{"compound": "Hf3Mg3Zr4Nb2N3", "space_group": "P4/mmm", "method": "ML-DFT (r2SCAN)", "interband ε2 (5 eV)": 7.3}
{"compound": "La5In2Ge", "space_group": "Pbam", "method": "ML-DFT (r2SCAN)", "interband ε2 (5 eV)": 6.6}
{"compound": "TaRu2Sn2", "space_group": "I4/mmm", "method": "ML-DFT (r2SCAN)", "interband ε2 (5 eV)": 13}
{"compound": "AlInFe3NiAu", "space_group": "Cm", "method": "ML-DFT (r2SCAN)", "interband ε2 (5 eV)": 7.2}
{"compound": "MgZr2Mn", "space_group": "P4/mmm", "method": "ML-DFT (r2SCAN)", "interband ε2 (5 eV)": 7.0}
{"compound": "Ba3RhIn3", "space_group": "C2/m", "method": "ML-DFT (r2SCAN)", "interband ε2 (5 eV)": 4.0}
{"compound": "Pt6IrS2", "space_group": "P-62m", "method": "ML-DFT (r2SCAN)", "interband ε2 (5 eV)": 7.9}
{"compound": "Pr3CdN", "space_group": "Pm-3m", "method": "ML-DFT (r2SCAN)", "interband ε2 (5 eV)": 6.2}